Formula  Space group  Theory  C33 [GPa]
Sc2Rh2Ga  Immm  ML-r2SCAN  191
GaSnTe₂  I4/mcm, #140  ML-r2SCAN+rVV10  68
BaGe₂H₂O₆  Cm, #8  ML-r2SCAN  111
W₇Zn  Cmme, #67  ML-r2SCAN  443
Ag₂O₂Sr  I4₁/amd, #141  ML-r2SCAN  153
Sr2BiInSe5  Cmc21  ML-r2SCAN+rVV10  64
AgNi₆V  P4/mmm, #123  ML-r2SCAN  266
Cl₂GdHSeTa  C2, #5  ML-r2SCAN+rVV10  56